Crystal	Symmetry	Theory	Hole effective mass along the c axis [mₑ]
KBaVO4	Pnma	ML-r²SCAN	6.0
tetragonal CrTiNbO6	#102	ML-r2SCAN+U	10.9
tetragonal Ra2ThMoO6	#87	ML-r2SCAN+U	6.3
rhombohedral Na4La3BiO8	#166	ML-r²SCAN	4.5